| Formula | Space group | System | Functional | Remark | Formation energy of the defect with the Fermi level at mid-gap, under growth conditions that favour it [eV] |
|---|---|---|---|---|---|
| monoclinic Ca$_2$Hf$_3$O$_8$ | C2/m, No. 12 | N on the O site (N$_{\mathrm{O}}$) | an ML model of the study of a defect (r2SCAN+rVV10, against HSE06's band edges, with one trapped carrier's self-interaction removed) | further charges may be stable | 1.3 |